Estimated by a model fitted to DFT

With ML-predicted r²SCAN+rVV10, we obtain for Pnnm Pd2B(101) on R-3c Ni3C(11-23) a W_sep of 3.68 J m-2.
With ML-predicted r²SCAN+rVV10, we obtain for Fm-3m Ir(110) on I4/mcm Pt3Ge(101) a W_sep of 4.21 J m-2.
With ML-predicted r²SCAN+rVV10, we obtain for tetragonal TaAs(103) on trigonal La₂O₃(0001) (remark: this method failed a lab check: work of separation) a W_sep of 1.15 J m-2.
With ML-predicted r²SCAN+rVV10, we obtain for monoclinic CuAl(101̄) on rhombohedral MgCN₂(011̄2) (remark: this method failed a lab check: work of separation) a W_sep of 0.76 J m-2.
With ML-predicted r²SCAN+rVV10, we obtain for spinel Co₃O₄(100) on double perovskite Ca₃WO₆(001) a W_sep of 2.83 J m-2.
Calculations on Cmcm ZrSi(010) on Fm-3m Pd(100) with ML-predicted r²SCAN+rVV10 yield a W_sep of 4.09 J m-2.
With ML-predicted r²SCAN+rVV10, we obtain for antiperovskite Ti₃AlN(110) on rhombohedral RbSmSe₂(0001) (remark: this method failed a lab check: work of separation) a W_sep of 0.53 J m-2.
With ML-predicted r²SCAN+rVV10, we obtain for NaTl-type LiGa(100) on cubic TaN(100) a W_sep of 1.64 J m-2.
With ML-predicted r²SCAN+rVV10, we obtain for tetragonal TiAl₃(001) on hexagonal ZrB₂(0001) a W_sep of 5.43 J m-2.
Calculations on cubic Pd₁₃Te₃(111) on hexagonal SrAgP(0001) with ML-predicted r²SCAN+rVV10 (remark: this method failed a lab check: work of separation) yield a W_sep of 2.48 J m-2.
With ML-predicted r²SCAN+rVV10, we obtain for cubic InP(110) on cubic Rb₂Te(111) a W_sep of 0.23 J m-2.
Calculations on Ta₂C(0001) covered by Mg(0001) with ML-predicted r²SCAN+rVV10 (remark: this method has passed no lab check, and failed one on pairs that react) yield a W_sep of 3.09 J m-2.